## Ba2Si in Pnma, (001) surface, from the bulk band edges
ML-HSE06 results
ionization energy: 2.02 eV

## 1L h-BN in contact with TiN(100)
ML-r²SCAN+rVV10 with HSE06 band edges results
remark: this method failed a lab check
electron injection barrier: 1.30 eV

## melt-quenched amorphous AsSe$_9$
an ML model of a learned potential results
ρ$_{mass}$: 4.10 g/cm³

## perovskite CaSnO$_3$(100) on cubic SrS(100)
ML-r²SCAN+rVV10 with HSE06 band edges results
valence band discontinuity ΔE$_v$ (positive if higher in CaSnO$_3$): -1.82 eV